According to ML-r2SCAN+rVV10, Fd-3m ZrW₂ (111) with a Pm-3m Cu₃Au (100) overlayer (remark: this method failed a lab check) has a work of separation per unit area of 4.66 J m-2.
According to ML-r2SCAN+rVV10, I4₁/a CaZnF₄ (001) with a Cm AlGa₃N₄ (010) [wurtzite (11-20)] overlayer (remark: this method failed a lab check) has a work of separation per unit area of 2.35 J m-2.
According to ML-r2SCAN+rVV10, P6/mmm VB₂ (10-11) with a Cmce CoGe₂ (111) overlayer (remark: this method failed a lab check) has a work of separation per unit area of 2.43 J m-2.
According to ML-r2SCAN+rVV10, Fm-3m MnSe (100) with a P-42₁c Pd₄Se (110) overlayer (remark: this method failed a lab check) has a work of separation per unit area of 2.00 J m-2.